According to ML-r²SCAN, glassy TiLaGeO$_{x}$ (Ti:La:Ge = 52:41:7) (remark: a learned potential made the glass) has a static relative permittivity ε$_{r}$ of 23.7. At the ML-r²SCAN level, tetragonal YbEuH$_{2}$F$_{2}$ (P4mm, #99) shows a formation energy of -2.39 eV/atom. At the ML-r2SCAN+rVV10 level, monoclinic VNbTi$_{3}$O$_{11}$ (P2$_{1}$/m, #11) shows an average electron effective mass of 1.85 m_e. According to ML-r²SCAN, the (013) orthorhombic Pt$_{5}$Rh$_{6}$Ru surface (Immm, #71) has an electron work function of 5.20 eV. According to ML-r²SCAN, LaZn2Sb (Amm2) has a free-carrier plasma frequency of 2.54 eV. At the ML-r2SCAN+rVV10 with HSE06 band edges level, W(110) on WO3(001) (monoclinic tungsten trioxide structure) shows an n-type Schottky barrier of 0.04 eV. According to ML-r²SCAN, glassy Sr-Al-O-N (cation ratio Sr:Al = 57:43, N/(N+O) = 0.34) (remark: a learned potential made the glass) has a ΔE$_{f}$ of -2.30 eV/atom. At the ML-r2SCAN+rVV10 level, Pnma TiSi(110) on Cmc21 WP2(010) (remark: this method failed a lab check) shows a work of separation per unit area of 2.09 J m-2.